compound; symmetry; functional; permittivity at 633 nm (ε1)
InMg₅Sb₄; P3̄m1; ML-r2SCAN+rVV10; 17
PtMn₂Zr₆; Immm; ML-r²SCAN; -2
Pt₆ScZr₁₄MgCa₂; P1̄; ML-r²SCAN; -2
Cu₇Ni₅; P3̄m1; ML-r²SCAN; -11
Pd₆MoAg; P1̄; ML-r²SCAN; -11
TiWC₂; R3̄m; ML-r²SCAN; -2
AlNiCa; R3̄m; ML-r²SCAN; -5
Nb2InC; P63/mmc; ML-r²SCAN; 9
NiSc₃B₇; Cmcm; ML-r²SCAN; 5
V₈TiS₁₃; C2/m; ML-r²SCAN; 7
La2Ga5As2Pt2Rh; Pmmm; ML-r²SCAN; 3
AuAgNiLa₂; P2₁/m; ML-r²SCAN; -4
Cu₂InMgSr; Imm2; ML-r²SCAN; -13
BaAg5Ge2; Immm; ML-r²SCAN; -3
Mo₂B₃; Cmcm; ML-r²SCAN; -14
BiSr₂Te; P6₃/mmc; ML-r2SCAN+rVV10; 6
IrRhCr₄; F4̄3m; ML-r²SCAN; 0
HgCa₂N; Cmcm; ML-r²SCAN; 6
PdFeZn; F4̄3m; ML-r²SCAN; -6
Sc4ZnP11; P4/mmm; ML-r²SCAN; 3
AlCuSi₃Ge₂Pd₂; I4/m; ML-r²SCAN; 3
Rh₄Co₂₄Al₇Sc₂₈; P6mm; ML-r²SCAN; 1
ScMgSiPd; P4mm; ML-r²SCAN; -4
Ca2IrAgBi; Imm2; ML-r²SCAN; 3